Neural-network predictions for materials that may not exist (not first-principles results).

Task: estimate the ML-r²SCAN result for a neutral thallium vacancy in monoclinic CdBeAgTlSe<sub>4</sub> (Pc) (μ_Tl at the Tl-rich limit).
Answer: defect formation enthalpy ΔH<sub>f</sub> 2.87 eV

Q: What does ML-r²SCAN give for hexagonal CdV<sub>4</sub>C<sub>2</sub>S (P-6m2)?
A: The plasma energy ħω_p is 2.97 eV.

Q: What does ML-r²SCAN and r²SCAN+rVV10 give for orthorhombic ZrBa<sub>6</sub>Si<sub>3</sub>Se<sub>8</sub>S<sub>6</sub> (Ibam)?
A: The high-frequency dielectric constant ε<sub>∞</sub> is 5.31.

Task: estimate the ML-r²SCAN result for a dilute Al solute in cubic Ru (I-43m).
Answer: solution energy relative to the elemental solute -0.91 eV

Q: What does ML-r²SCAN+rVV10 give for rhombohedral Ga<sub>2</sub>CaSb<sub>2</sub> (R-3m)?
A: The plasma energy ħω_p is 0.96 eV.

Task: estimate the ML-r²SCAN+rVV10 with HSE06 band edges result for a zinc vacancy in tetragonal ordered ZnTe<sub>0.5</sub>S<sub>0.5</sub> (I-42d) (remark: further charges may be stable).
Answer: (0/-) defect level above the top of the valence band 0.49 eV

Q: What does ML-r²SCAN+rVV10 give for orthorhombic InSr<sub>3</sub>As<sub>3</sub> (Pnma)?
A: The shear modulus of elasticity is 26.7 GPa.

Q: What does an ML model of the study of a defect (r²SCAN+rVV10, against HSE06's band edges) give for a hydrogen interstitial in orthorhombic BeGe<sub>2</sub>P<sub>2</sub> (F222) (remark: further charges may be stable)?
A: The ΔH<sub>f</sub> of the defect at E<sub>F</sub> = E<sub>VBM</sub> + E<sub>g</sub>/2 in its most favorable growth limit is 1.81 eV.

Task: estimate the ML-r²SCAN result for HoTa2Ge (R-3m).
Answer: plasma energy ħω_p 3.97 eV

Task: estimate the ML-GW (G0W0@r²SCAN) result for tetragonal CoNiMg<sub>14</sub>O<sub>16</sub> (P4/mmm).
Answer: predicted VBM–CBM gap 4.31 eV

Task: estimate the ML-r²SCAN+rVV10 with HSE06 band edges result for Fm-3m Pt(100) on I4/mmm Ba2SnO4(001), fit 2 (remark: this method failed a lab check).
Answer: electron injection barrier 1.70 eV

Task: estimate the ML-r²SCAN+rVV10 result for Fr2VSe2S (C2/m) (remark: without LO-TO splitting).
Answer: highest-frequency Γ mode without LO–TO splitting 477 cm-1

Task: estimate the ML-r²SCAN+rVV10 result for amorphous Si56Ta33Co11 oxide (remark: a learned potential made the glass).
Answer: Young modulus 70 GPa

Task: estimate the ML-HSE result for the (10-11) surface of K6TeSe2 (P-6m2) (from the bulk band edges).
Answer: ionization potential (IP) 3.40 eV

Q: What does ML-r²SCAN give for Lu<sub>3</sub>Pd/amorphous ZrO<sub>2</sub> (remark: a learned potential made the glass; this method failed a lab check)?
A: The effective work function (EWF) is 3.56 eV.

Q: What does ML-r²SCAN+U give for monoclinic CuZnBiLaO<sub>6</sub> (Pc)?
A: The shear modulus of elasticity is 46.3 GPa.

Q: What does ML-r²SCAN+rVV10 with HSE06 band edges give for the InAs(110) (F-43m)/RhF<sub>3</sub>(10-14) (R-3c) heterojunction?
A: The barrier height for holes going from InAs to RhF<sub>3</sub> is 1.25 eV.

Task: estimate the ML-r²SCAN result for tetragonal La<sub>3</sub>Si<sub>6</sub>N<sub>11</sub> (210) (P4bm).
Answer: ionization potential (IP) 4.54 eV

Q: What does ML-r²SCAN give for amorphous Al<sub>0.41</sub>Si<sub>0.37</sub>Ta<sub>0.22</sub>O<sub>x</sub>N<sub>y</sub> (N/(N+O) = 0.27) (remark: a learned potential made the glass)?
A: The formation energy per atom is -2.41 eV/atom.

Task: estimate the ML-r²SCAN, quasi-harmonic to first order result for La8Sc2In (C2/m).
Answer: r²SCAN orientation-averaged coefficient of linear thermal expansion at room temperature 12.6 ppm/K

Task: estimate the ML-r²SCAN+rVV10 with HSE06 band edges result for P213 ZrOS(110) on Fm-3m KCl(100).
Answer: barrier height for holes going from ZrOS to KCl 1.67 eV

Q: What does ML-r²SCAN+rVV10 give for the Cr(110)–V<sub>2</sub>C(110) (ζ-Fe2N type) interface (remark: this method failed a lab check)?
A: The work of separation is 4.05 J/m^2.

Task: estimate the ML-r²SCAN result for rhombohedral In<sub>7</sub>Tl<sub>6</sub>NaS<sub>14</sub> (10-11) (R-3).
Answer: E<sub>surf</sub> 0.32 J/m^2

Q: What does ML-r²SCAN give for monoclinic SiH<sub>6</sub>C<sub>3</sub>N<sub>2</sub>O<sub>2</sub> (110) (Pc)?
A: The ionization potential (IP) is 6.05 eV.